According to ML-r2SCAN, Ag3AsS4 (Pmn21) has a hole density of states mass of 1.8 m_e.
At the ML-r2SCAN level, Sr2AlGeP (P21/m) shows a hole density of states mass of 0.5 m_e.